compound; functional; free energy of segregation to grain boundaries [eV]
Y impurity in Pd at T = 450 K; ML-r2SCAN; -0.49